Rough figures, taken from calculations and perturbed at random.

We report the approximate r2SCAN meta-GGA transition level above valence band (+2/0) for Ge on Ga's site next to Ge on Ga's site in β-Ga2O3 (C2/m) (remark: at or just beyond a band edge in HSE06) as about 3.7 eV.
With exchange and correlation described by approximate r2SCAN meta-GGA, the metastable transition level above valence band (-1/-2) for the Mg-C pair (Mg_B–C_B) in zinc-blende BN is about 5.13 eV.
[approximate HSE06 hybrid DFT] The partition energy (inside AlN less inside GaN) for Si replacing Al or Ga at the interface of AlN grown on GaN(0001) (2.85 × 10¹⁴ atoms per square centimeter) is 0.73 eV.
In this work, the transition level below conduction band (+2/0) for the Sr-N pair (Sr_Zr–N_O) in monoclinic ZrO₂ (P2₁/c, #14) (remark: N_O–Sr_Zr(0) has rearranged away from the named sites; the host may rearrange around N_O–Sr_Zr(0)) at the approximate HSE06 hybrid DFT level is about 3.30 eV.
The approximate HSE06 hybrid DFT data give the metastable transition level below conduction band (+2/+1) for the vacancy-B pair (V_Si–B_C) in 4H-SiC (remark: B_C–v_Si can rearrange into a lower defect) as about 2.77 eV.
Approximate r²SCAN (Ansatz, on VASP's structure) predicts the segregation energy from the bulk for S_Ge at the a-Ti₀.₅₀(Si,Ge)0.50/Si₀.₅Ge₀.₅ contact (plane 5, site 8, 1 Ge + 3 Si neighbours, wide sample 3) to be about -0.57 eV.
